| formula | symmetry | system | functional | remark | result |
|---|---|---|---|---|---|
| Mg4Ta2O9 | #60 | - | ML-HSE06 | - | predicted band gap Eg 6.06 eV |
| Na3SbO3 | #217 | C on the Sb site | ML-r2SCAN with HSE06 band edges | further charges may be stable | acceptor level (0/-1) above Ev 2.48 eV |